Estimates for ideal, clean interfaces

P21/c Co2Al9(001) on Im-3m Li(110) was studied in estimated r2SCAN+rVV10, where its interface separation energy equals 1.9 J/m^2.
Within estimated r2SCAN+rVV10, a monoclinic Lu₂WO₆ (001)/cubic AlSb (110) junction is found to have an interface separation energy of 0.8 J/m^2.